Properties predicted by machine learning for known or invented materials (not calculations):

* Cu3Gd(C2O4)3·3H2O [P-1]: ML-r²SCAN+rVV10 effective mass of electrons 15 m0
* monoclinic Li₂PbSiS₄ [Cm]: ML-r²SCAN effective mass of electrons 0.5 m0
* K12Sn2H6S5 [I41/amd]: ML-r²SCAN+rVV10 effective mass of electrons 1.4 m0
* rhombohedral AcZr₃F₁₅ [R3m]: ML-r²SCAN effective mass of electrons 17 m0
* triclinic C₁₆H₂₀N₂O₈ [P1̄]: ML-r²SCAN+rVV10 effective mass of electrons 6 m0
* monoclinic FrGd₂Cl₆ [C2/m]: ML-r²SCAN+rVV10 effective mass of electrons 8 m0
* monoclinic Ba₂ZnSbAs [P2₁/m]: ML-r²SCAN+rVV10 effective mass of electrons 0.7 m0
* triclinic Li₂InPSe₄ [P1]: ML-HSE06 with spin-orbit coupling where it matters, over all directions effective mass of electrons 0.5 m0
* monoclinic C₅H₈ClN₃ [Cc]: ML-r²SCAN+rVV10 effective mass of electrons 5 m0
* triclinic C₈H₁₂Br₄Se [P1̄]: ML-r²SCAN+rVV10 effective mass of electrons 2.5 m0
* monoclinic Cu₂ZnZr₂F₁₄ [C2/m]: ML-r²SCAN effective mass of electrons 19 m0
* monoclinic Na₃ZrF₉ [Cc]: ML-r²SCAN effective mass of electrons 27 m0
* triclinic Cs₈Ca₃ZnNi₄F₂₄ [P1̄]: ML-r²SCAN+U effective mass of electrons 24 m0
* YTl2FeHgF12 [P-1]: ML-r²SCAN effective mass of electrons 1.7 m0
* K2TeI2Cl4 [I4/m]: ML-r²SCAN+rVV10 effective mass of electrons 0.6 m0
* monoclinic K₂PbThTe₄ [P2/m]: ML-r²SCAN+rVV10 effective mass of electrons 0.9 m0
* monoclinic Cs₃Np₂PuS₆ [C2/m]: ML-r²SCAN+rVV10 effective mass of electrons 5 m0
* Na2(OH)Br [P21/m]: ML-r²SCAN+rVV10 effective mass of electrons 0.4 m0
* monoclinic AgYO₂ [C2/c]: ML-r²SCAN+U effective mass of electrons 0.7 m0
* monoclinic CaMg₄Zn₇F₂₄ [C2]: ML-r²SCAN effective mass of electrons 0.5 m0
* monoclinic YInGeS₄ [P2₁]: ML-r²SCAN+rVV10 effective mass of electrons 0.8 m0
* trigonal Sr₂AmNbO₆ [P3̄c1]: ML-r²SCAN effective mass of electrons 7 m0
* orthorhombic LaBi₃O₄Br₄ [Amm2]: ML-r²SCAN+rVV10 effective mass of electrons 0.4 m0
* tetragonal K₂NaSiO₃F [I4mm]: ML-r²SCAN effective mass of electrons 0.5 m0